| Crystal | Symmetry | Theory | Poisson ratio |
|---|---|---|---|
| sulfur(VI) oxide (SO3) | Cmcm, #63 | ML-r2SCAN | 0.262 |